Values estimated by a neural network for known or invented materials:

At the ML-r2SCAN+rVV10 level, CrCaC (space group P4/nmm) shows an average interband contribution to Im(ε) in the 800–2500 nm range of 23.0.